Values estimated by a neural network for real and hypothetical materials.

According to ML-r²SCAN+rVV10 with HSE06 band edges, monolayer SnO on Co(0001) (remark: this method failed a lab check) has a Schottky barrier to the conduction band of 1.58 eV.
At the ML-r²SCAN+rVV10 with HSE06 band edges level, monolayer HfSe2 on ZrTe2 (remark: this method failed a lab check) shows a Schottky barrier to the conduction band of 0.31 eV.
At the ML-r²SCAN+rVV10 with HSE06 band edges level, monolayer SnSe2 contacted by Os(10-10) (remark: this method failed a lab check) shows a Schottky barrier to the conduction band of 0.39 eV.
At the ML-r²SCAN+rVV10 with HSE06 band edges level, monolayer BiOBr contacted by NbC(100) (remark: this method failed a lab check) shows a Schottky barrier to the conduction band of -0.55 eV.
At the ML-r²SCAN+rVV10 with HSE06 band edges level, monolayer PdSe2 on Mg(10-10) (remark: this method failed a lab check) shows a Schottky barrier to the conduction band of 0.84 eV.
At the ML-r²SCAN+rVV10 with HSE06 band edges level, monolayer antimonene on Cu(111) (remark: this method failed a lab check) shows a Schottky barrier to the conduction band of 0.69 eV.
According to ML-r²SCAN+rVV10 with HSE06 band edges, monolayer α-In2Se3 (octahedral In down) contacted by Al(111) (remark: this method failed a lab check) has a Schottky barrier to the conduction band of -0.44 eV.
At the ML-r²SCAN+rVV10 with HSE06 band edges level, monolayer BiOI on Sn(100) (remark: this method failed a lab check) shows a Schottky barrier to the conduction band of -0.34 eV.
According to ML-r²SCAN+rVV10 with HSE06 band edges, monolayer GaS contacted by Ir(100) (remark: this method failed a lab check) has a Schottky barrier to the conduction band of 1.04 eV.
According to ML-r²SCAN+rVV10 with HSE06 band edges, monolayer GaS on ZrN(100) (remark: this method failed a lab check) has a Schottky barrier to the conduction band of 0.43 eV.
According to ML-r²SCAN+rVV10 with HSE06 band edges, monolayer BiOCl contacted by VSe2 (remark: this method failed a lab check) has a Schottky barrier to the conduction band of 0.55 eV.
According to ML-r²SCAN+rVV10 with HSE06 band edges, monolayer PbI2 on ZrSiSe (remark: this method failed a lab check) has a Schottky barrier to the conduction band of 0.70 eV.
At the ML-r²SCAN+rVV10 with HSE06 band edges level, monolayer GeSe on Co(10-10) (remark: this method failed a lab check) shows a Schottky barrier to the conduction band of 0.82 eV.
According to ML-r²SCAN+rVV10 with HSE06 band edges, monolayer SnO contacted by Al(100) (remark: this method failed a lab check) has a Schottky barrier to the conduction band of 1.65 eV.
According to ML-r²SCAN+rVV10 with HSE06 band edges, monolayer ZrSe2 on AuAl2(111) (remark: this method failed a lab check) has a Schottky barrier to the conduction band of 0.25 eV.
At the ML-r²SCAN+rVV10 with HSE06 band edges level, monolayer ZrNCl contacted by WSi2(110) (remark: this method failed a lab check) shows a Schottky barrier to the conduction band of 0.14 eV.